Estimates for ideal, clean interfaces

{"formula": "Im3̄m Ta(110)/Ccce AuSn₄(001) interface", "xc": "ML-predicted r2SCAN+rVV10", "interface separation energy [J/m2]": 2.94}
{"formula": "Pnnm InS(010)/Pnma GaO₂H(100) interface", "xc": "ML-predicted r2SCAN+rVV10", "interface separation energy [J/m2]": 0.73}
{"formula": "Fm3̄m Al(111)/Pm3̄m TbZn(100) interface", "xc": "ML-predicted r2SCAN+rVV10", "interface separation energy [J/m2]": 2.51}
{"formula": "P3̄m1 MgBe₂N₂(0001)/R3̄m B₆As(011̄2) interface", "xc": "ML-predicted r2SCAN+rVV10", "interface separation energy [J/m2]": 2.14}
{"formula": "Pm3̄n Nb₃Sn(100)/Pa3̄ FeS₂(100) interface", "xc": "ML-predicted r2SCAN+rVV10", "remark": "this method failed a lab check: work of separation", "interface separation energy [J/m2]": 3.39}
{"formula": "P2₁/m Pt₆Si₅(001)/Pmc2₁ AlGaN₂(010) [wurtzite (10-10)] interface", "xc": "ML-predicted r2SCAN+rVV10", "remark": "this method failed a lab check: work of separation", "interface separation energy [J/m2]": 2.18}
{"formula": "P213 PdGa(100) on Fd-3m La2Sn2O7(100)", "xc": "ML-predicted r2SCAN+rVV10", "remark": "this method failed a lab check: work of separation", "interface separation energy [J/m2]": 1.4}
{"formula": "Pm-3m NbRh3(110) on P63/mmc Ho(0001)", "xc": "ML-predicted r2SCAN+rVV10", "interface separation energy [J/m2]": 4.58}